Estimates, from a fitted model

# ML-estimated fundamental gap [electron-volts]; ML-estimated Debye characteristic temperature [kelvin]; ML-estimated bulk modulus K [GPa]
Hg₀.₉Zn₀.₁Bi₂S₄ [C2/m]: 1.3 160 35.2
Na2CdSiSe4: 2.7 201 31.3
Ba₂CaSb₂ [P2₁/c]: 1.2 176 28.3
CaMg₄.₅Zn₀.₅Sb₄: 0.8 256 40.4
Al₂P₄Sr₃: 2.0 334 56
SrH2Cl2O5: 6.5 265 27.5
GdO₃Y: 5.8 438 144
KGdO2: 5.3 375 80
CoGe₃Sb₃: 0.33 288 72
Cl₁₆Cs₁₀Hg₃: 4.2 105 12.6
In₀.₂₂Ga₀.₇₈Sb: 0.52 250 54
HfS₀.₂₂Se₁.₇₈: 1.2 197 37.1
Rb₀.₃₁₇₅Cu₀.₃₁₇₅Ga₀.₆₂Ge₀.₃₇₅S₂: 2.8 267 35.4
Sb₁.₇₅B₀.₂₅S₃: 1.7 205 27.2
P1.9V0.1O3: 2.9 318 18.8
Ge₀.₁₄Sb₂Sn₀.₈₆Te₄: 0.35 168 32.1
NaTe₂Y: 2.3 206 30.9
CsGaSn2S6: 2.8 210 24.4
GaP0.89Sb0.11: 1.9 410 83
CsHoMgSe₃: 2.8 183 26.6
O₂PdRb₂: 1.9 272 61
Ag₂KO₄Ta: 2.8 223 78
AgCaPrSe₃: 2.1 227 51
Ca2GaRuO6: 1.5 520 164